monoclinic CoC (Pc) | ML-r2SCAN+rVV10 | bulk modulus: 297 GPa
film of rhombohedral RbHoSe2 (10-14) on rhombohedral scandium chloride (0001) | ML-r2SCAN+rVV10 with HSE06 band edges (remark: 4f levels left out) | valence offset (film less substrate): 4.01 eV
orthorhombic LaIrSn (Pnma), (101)-oriented surface | ML-RPBE | adsorption energy of N by RPBE: -0.27 eV
Na2CdP2O7 (C2/c) | ML-DFT (r2SCAN) | electronic permittivity: 2.58
monoclinic tantalum triselenide (001)/orthorhombic zirconia (100) interface | ML-r2SCAN+rVV10 with HSE06 band edges (remark: this method failed a lab check) | electron barrier: 2.49 eV
monoclinic Y2GeO5 (C2/c) | ML-DFT (r2SCAN) | electronic permittivity: 3.41
film of rhombohedral Ge4As2Te7 (0001) on rhombohedral RbYS2 (0001), lattice match 2 | ML-r2SCAN+rVV10 with HSE06 band edges | valence offset (film less substrate): 0.11 eV
non-crystalline Al-La-B-O (cation ratio Al:La:B = 51:33:16) | ML-r2SCAN with HSE06's shift (remark: a learned potential made the glass; this method failed a lab check) | estimated Tauc gap: 6.08 eV
Ag2MgSiTeSe3 (P42/m), Te vacancy, in the growth that favours it most | ML-r2SCAN+rVV10 with HSE06 band edges (remark: further charges may be stable) | formation energy with Fermi level in mid gap: 1.79 eV
trigonal Ba4Ta2O9 (P321) | ML-DFT (r2SCAN) | hole mass: 11.2 m_e
cubic Ir2CoAu (Fm-3m), (110)-oriented surface | ML-DFT (r2SCAN) | adsorption energy of O by r2SCAN: 0.20 eV
monoclinic Ba(O2)F (Cm) | ML-hybrid DFT (HSE06) | estimated band gap: 2.09 eV
K2SrNb4S12 (P4/nbm) | ML-DFT (r2SCAN) | mean electron mass: 1.60 electron masses
orthorhombic ruthenium diantimonide (010) on top of indium monoselenide (0001) [P63/mmc] | ML-r2SCAN+rVV10 (remark: this method failed a lab check) | work of separation: 0.24 J/m²
orthorhombic PbAs2Po4 (Imma) | ML-r2SCAN+rVV10 (remark: without LO-TO splitting) | top optical phonon: 168 cm⁻¹
film of hexagonal gallium nitride (10-10) on orthorhombic yttrium scandate (001) | ML-r2SCAN+rVV10 with HSE06 band edges | valence offset (film less substrate): 1.25 eV